Within ML-r2SCAN+rVV10, KNaAgVSe4 (space group P-421m) is found to have a modulus of rigidity (G) of 7.9 GPa.